Machine-learning estimates, not calculations

estimated r2SCAN+rVV10 predicts that hexagonal AlB2(10-11) on body-centered cubic Mo(100) has a separation work of 4.28 J/m^2.
estimated r2SCAN+rVV10 gives Fm-3m SrS(100) on P4/nmm TmOI(001) a separation work of 0.25 J/m^2.
estimated r2SCAN+rVV10 predicts that Fm-3m VH2(111) on Pnma Ru2Si(001) has a separation work of 3.05 J/m^2.
estimated r2SCAN+rVV10 gives P63/mmc Er(0001) on Cmcm SrSn(001) a separation work of 1.63 J/m^2.
estimated r2SCAN+rVV10 gives P-3m1 CaZn2As2(10-11) on Pnma BiCuS2(001) a separation work of 0.55 J/m^2.
estimated r2SCAN+rVV10 predicts that bct In(001) on cubic CoSi(100) has a separation work of 1.89 J/m^2.
estimated r2SCAN+rVV10 gives hexagonal WC(10-10) on cubic Co3O4(100) (remark: this method failed a lab check: work of separation) a separation work of 3.01 J/m^2.
estimated r2SCAN+rVV10 predicts that tetragonal TiGa3(001) on tetragonal Co2B(211) has a separation work of 3.85 J/m^2.
estimated r2SCAN+rVV10 gives cubic Ti2C(111) on rhombohedral B6As(01-12) (remark: this method failed a lab check: work of separation) a separation work of 5.02 J/m^2.
estimated r2SCAN+rVV10 gives P6/mmm ZrB2(10-11) on Pm-3m CsBr(110) (remark: this method failed a lab check: work of separation) a separation work of 0.73 J/m^2.
estimated r2SCAN+rVV10 predicts that I4/m Hf5Te4(110) on P42/mnm RuO2(100) has a separation work of 2.53 J/m^2.
estimated r2SCAN+rVV10 gives P-3m1 SiTe2(01-11) on Pm-3m TlBr(110) (remark: this method failed a lab check: work of separation) a separation work of 0.22 J/m^2.